# Surrogate-model predictions (not simulated directly)

## 4H-CdBr₂(0001) [4H polytype] covered by AlB2-type ThNi₂(0001)
ML-r2SCAN+rVV10 with HSE06 band edges results
remark: this method failed a lab check
electron injection barrier: 0.28 eV

## glassy silicon-antimony-tellurium-sulfur (14 at.% Si, 14 at.% Sb, 32 at.% Te and 40 at.% S)
an ML model of a learned potential results
mass per unit volume: 3.88 g/cc

## BaAlBi3Se7 [Pm], interstitial Ba, in the growth that favours it most
ML-r2SCAN+rVV10 with HSE06 band edges results
remark: further charges may be stable
formation energy ΔEf with the Fermi level at the center of the bandgap: 2.22 eV

## monolayer PtSe2 on RhTe2
ML-r2SCAN+rVV10 results
unrelaxed interfacial cleavage energy: 0.38 J m-2

## ZrNi₂Pt₃ [P4/mmm], (113) slab
an ML model of the study of adsorption in HSE06 (starting from r2SCAN's structures) results
adsorption energy E_ads of O at the HSE06 level: -0.52 eV

## Cu4Al6CrO16 [P1]
ML-hybrid DFT (HSE06) results
ε_inf: 3.79

## film of Na(110) on CaWO₄(112)
ML-r2SCAN+rVV10 results
remark: this method failed a lab check
interfacial work of separation: 0.57 J m-2

## La [P6₃/mmc], isolated Sc impurity
ML-DFT (r2SCAN) results
enthalpy of dissolution of the solute from its elemental form: 0.28 eV

## C₁₀H₉CoNO₈ [P-1]
ML-r2SCAN+rVV10 results
electron band mass: 5.1 m_0

## Mg₂SnSiAs₄ [I-4], substitutional O on the As site (OAs), optimal growth conditions for forming the defect
ML-r2SCAN+rVV10 with HSE06 band edges results
remark: further charges may be stable
formation energy ΔEf with the Fermi level at the center of the bandgap: 2.45 eV

## BaMg₂Sn₂ [P4/nmm]
ML-DFT (r2SCAN) results
free-carrier plasma frequency: 3.85 eV

## Cs₃PuCl₇ [Cm]
ML-r2SCAN+rVV10 results
B0: 14.4 GPa

## Sc7Ti2TaN10 [P2/m], (010) surface
ML-DFT (r2SCAN) results
specific surface energy: 1.43 J m-2

## glassy ITO (Sn:In = 53:47)
ML-r2SCAN+rVV10 results
remark: a learned potential made the glass
density (d): 6.73 g/cc

## WMo₃O₆S₂ [P3m1]
ML-r2SCAN+rVV10 results
electron band mass: 1.20 m_0

## Zn₀.₁₈₇₅Cd₀.₈₁₂₅Te/CdSe₀.₅₆₂₅Te₀.₄₃₇₅ interface grown on CdTe(001)
ML-HSE06+SOC results
remark: this method failed a lab check
hole barrier from Zn₀.₁₈₇₅Cd₀.₈₁₂₅Te into CdSe₀.₅₆₂₅Te₀.₄₃₇₅: 0.20 eV